Task: estimate the ML-r²SCAN+rVV10 on a learned potential's paths result for Ba vacancy diffusion in BaIn2Sb2 (space group P63/mmc, No. 194) (path: the easiest).
Answer: E_mig 1.61 eV

Q: What does ML-HSE06 on a learned potential's paths give for O migration by the vacancy mechanism in YO2 (space group P-1) (charge: 2, path: the easiest)?
A: The E_mig is 0.90 eV.

Task: estimate the ML-r²SCAN on a learned potential's paths result for Ga vacancy diffusion in CaGa (space group Cmcm, No. 63) (path: the easiest).
Answer: E_mig 0.82 eV

Q: What does ML-r²SCAN on a learned potential's paths give for O vacancy diffusion in Ca2TiO3 (space group Immm, No. 71) (path: the easiest)?
A: The E_mig is 2.14 eV.

Q: What does ML-r²SCAN on a learned potential's paths give for Zn vacancy diffusion in Zn2SiGeAs4 (space group I-42d, No. 122) (ion charge: 2, path: the easiest)?
A: The E_mig is 1.45 eV.

Task: estimate the ML-HSE06 on a learned potential's paths result for Ge migration by the vacancy mechanism in GeSc2(SeO3)4 (space group P-1) (charge: 2, path: the easiest).
Answer: E_mig 1.73 eV

Task: estimate the ML-r²SCAN on a learned potential's paths result for O_i migration in Hf2SbO2 (space group I4/mmm, No. 139) (path: the easiest).
Answer: E_mig 0.75 eV

Q: What does ML-r²SCAN on a learned potential's paths give for As migration by the interstitial mechanism in Si2CAs (space group I-42d) (path: the easiest)?
A: The E_mig is 0.64 eV.

Task: estimate the ML-r²SCAN on a learned potential's paths result for Pd_i migration in Pd3Si (space group P42/n, No. 86) (path: the easiest).
Answer: E_mig 0.34 eV

Task: estimate the ML-r²SCAN+rVV10 on a learned potential's paths result for Te_i migration in Cu2V2Te3 (space group P63/mmc, No. 194) (path: the easiest).
Answer: E_mig 0.37 eV

Task: estimate the ML-HSE06 on a learned potential's paths result for N migration by the vacancy mechanism in Ga3AlN4 (space group Cm) (charge: -3, path: the easiest).
Answer: E_mig 2.73 eV

Q: What does ML-r²SCAN on a learned potential's paths give for Mg vacancy diffusion in CaMg7Hg8O16 (space group C2/m, No. 12) (ion charge: 2, path: the easiest)?
A: The E_mig is 1.60 eV.

Task: estimate the ML-r²SCAN on a learned potential's paths result for O vacancy diffusion in Ca2YSbO6 (space group R3m, No. 160) (ion charge: -2, path: the easiest).
Answer: E_mig 0.77 eV

Q: What does ML-HSE06 on a learned potential's paths give for Cu_i migration in CaYCuTe2Se (space group Cmcm, No. 63) (ion charge: 1, path: the easiest)?
A: The E_mig is 0.35 eV.

Task: estimate the ML-r²SCAN+rVV10 on a learned potential's paths result for Se vacancy diffusion in PbSe2 (space group P-3m1, No. 164) (path: the easiest).
Answer: E_mig 0.85 eV

Task: estimate the ML-r²SCAN on a learned potential's paths result for Au_i migration in AuIn (space group P63/mmc, No. 194) (path: the easiest).
Answer: E_mig 0.45 eV